Machine-learning estimates, not calculations

| Compound | Method | Remark | Work of separation per unit area [J/m2] |
|---|---|---|---|
| hcp Os(0001) on cubic BeS(110) | ML-predicted r²SCAN+rVV10 | this method failed a lab check: work of separation | 1.65 |
| fcc Pt(100) on rhombohedral LaAlO3(01-12) | ML-predicted r²SCAN+rVV10 | this method failed a lab check: work of separation | 1.73 |
| cubic PtAl(110) on fcc Pd(110) | ML-predicted r²SCAN+rVV10 | - | 4.43 |
| hexagonal Ru2B3(10-12) on cubic HfRu(100) | ML-predicted r²SCAN+rVV10 | - | 5.09 |
| orthorhombic TiSi(210) on CsCl-type LiTl(100) | ML-predicted r²SCAN+rVV10 | - | 1.47 |
| Cmcm Pd3S(001) on R-3m NaInSe2(01-12) | ML-predicted r²SCAN+rVV10 | this method failed a lab check: work of separation | 0.96 |
| tetragonal YSi2(001) on orthorhombic NbB(111) | ML-predicted r²SCAN+rVV10 | - | 3.6 |
| tetragonal TaP(001) on cubic CdTe(110) | ML-predicted r²SCAN+rVV10 | this method failed a lab check: work of separation | 2.08 |